formula & space group & system & theory & remark & result \\
\hline
Li2C2O4·6H2O & P-1 & (111) surface & ML-r²SCAN+rVV10 & - & ionization energy 5.88 eV \\
CaZn(TeO3)Cl2 & Pnma & - & ML-r²SCAN & - & hole mass 7.0 m_e \\
amorphous S60Zr18Ti13Hf9 oxide & - & - & ML-r²SCAN+rVV10 & a learned potential made the glass & Young's modulus 60 GPa \\
V3B2 & P-6m2 & - & ML-r²SCAN & - & shear modulus 202 GPa \\
tetragonal Ta5Ge3 (110)/triclinic HfZrO4 (101) [baddeleyite (-101)] & - & - & ML-r²SCAN+rVV10 & this method failed a lab check & work of separation 2.36 J/m² \\
amorphous indium-carbon-hydrogen (41 at.% In, 54 at.% C and 5 at.% H, density 2.418 g/cm³) & - & - & ML-r²SCAN+rVV10 & a learned potential made the glass & Young's modulus 131 GPa \\
Y2H4O & R-3m & - & ML-r²SCAN & - & hole mass 0.299 m_e \\
interface of Hg0.5625Zn0.125Mg0.3125Se0.625Te0.375 with In0.875Ga0.125As0.875Sb0.125, pseudomorphic on GaSb(110) & - & - & ML-HSE06+SOC & this method failed a lab check & electron barrier from the first layer into the second -0.29 eV \\